These calculated values have been blurred a little, so none is exact

We ran approximate HSE06 on the Al-on-Hf substitution in the first coordination shell of Sn substituting for Hf in monoclinic HfO2 and found that its 0/-1 thermodynamic level (from VBM) is 1.37 eV.
We ran approximate HSE06 on Hf on Si's site next to Sn on Si's site in α-quartz SiO2 (remark: the host may rearrange around Hf_Si–Sn_Si(-1)) and found that its 0/-1 charge-state transition energy above the VBM is 6.6 eV.
When the nearest-neighbour configuration of Na on the Zn sublattice and Ag at a site normally held by Zn in wurtzite ZnO is calculated with approximate HSE06, the location of ε(0/-1) above the valence band edge is 0.61 eV.
We ran approximate HSE06 on oxygen substituting for arsenic paired with the arsenic vacancy in zinc-blende AlAs (remark: the host may rearrange around O_As–v_As(+2); the host may rearrange around O_As–v_As(+1); O_As–v_As can rearrange into a lower defect) and found that its E(+2/+1) − E_VBM is 1.2 eV.
When Y on Hf's site next to interstitial H in zircon-type HfSiO4 is calculated with approximate HSE06, the ε(+1/0) referenced to the valence band edge is -0.31 eV.
We ran approximate HSE06 on As on the N site paired with Li in place of one Ga atom in α-GaN (remark: As_N–Li_Ga can rearrange into a lower defect) and found that its energy of the 0/-1 transition above the valence band top is 1.52 eV.
We ran approximate HSE06 on a complex of substitutional gallium on the hafnium sublattice and substitutional yttrium on the hafnium sublattice in HfZrO4 (Pc) (an ordered alloy) (remark: the host may rearrange around Ga_Hf–Y_Hf(+1); the host may rearrange around Ga_Hf–Y_Hf(0)) and found that its location of ε(+1/0) above the valence band edge is 0.72 eV.
When the nearest-neighbour pair of Ca at a site normally held by Zr and Nb substituting for Zr in monoclinic ZrO2 is calculated with approximate HSE06, the -1/-2 thermodynamic level (from VBM) is 4.02 eV.